diamond-type C (001)/Ni (111) interface by ML-r²SCAN+rVV10 with HSE06 band edges -> electron Schottky barrier 4.4 eV
Fe(110) on Li2O(110) (antifluorite structure) by ML-r²SCAN+rVV10 with HSE06 band edges -> electron Schottky barrier 3.1 eV
AlF₃ (011̄2)/Ni (001) interface by ML-r²SCAN+rVV10 with HSE06 band edges -> electron Schottky barrier 2.3 eV
Co(0001) on SiC(10−10) (4H structure) by ML-r²SCAN+rVV10 with HSE06 band edges -> electron Schottky barrier 1.6 eV
LiYF₄ (112)/Ce (111) interface by ML-r²SCAN+rVV10 with HSE06 band edges -> electron Schottky barrier 2.7 eV
CeO₂ (110)/Al (111) interface by ML-r²SCAN+rVV10 with HSE06 band edges -> electron Schottky barrier 0.7 eV
SrF₂ (110)/Os (0001) interface by ML-r²SCAN+rVV10 with HSE06 band edges -> electron Schottky barrier 4.2 eV
4H-type SiC (101̄0)/Ir (001) interface by ML-r²SCAN+rVV10 with HSE06 band edges -> electron Schottky barrier 1.9 eV
La-terminated La₂SiO₅ (010)/Al (001) interface by ML-r²SCAN+rVV10 with HSE06 band edges -> electron Schottky barrier 1.8 eV
CaO (110)/NiAl (110) interface by ML-r²SCAN+rVV10 with HSE06 band edges -> electron Schottky barrier 1.8 eV
Au(001) on SrMoO4(001) (scheelite structure) by ML-r²SCAN+rVV10 with HSE06 band edges -> electron Schottky barrier 1.5 eV
Ga(010) on SrF2(111) (fluorite structure) by ML-r²SCAN+rVV10 with HSE06 band edges -> electron Schottky barrier 3.5 eV